{"formula": "tetragonal Sr2ZnN2(001)/orthorhombic Na2PtO2(001)", "xc": "ML-r2SCAN+rVV10", "remark": "this method failed a lab check", "work of separation (WoS) [J/m^2]": 1.0}